Estimates, from a fitted model

Columns: ML-estimated band gap [eV]; ML-estimated fusion temperature [K]
CsYSe3O8 = 4.59 990
cesium calcium tin iodide Cs$_{4}$CaSn$_{3}$I$_{12}$ = 1.59 800
Cl$_{1.9}$Pd$_{0.1}$Sn = 2.96 510
Sc$_{2}$S$_{0.06}$Te$_{0.94}$Se$_{2}$O$_{10}$ (P2$_{1}$/c, no. 14) = 4.23 1200
Ge$_{0.95}$Se$_{0.97}$Te$_{0.03}$ = 1.09 840
Bi0.8Dy0.2VO4 = 2.66 1300
CdTl$_{2}$SiSe$_{4}$ = 1.74 990
cesium lithium magnesium sulfide CsLiMgS$_{2}$ = 4.33 1300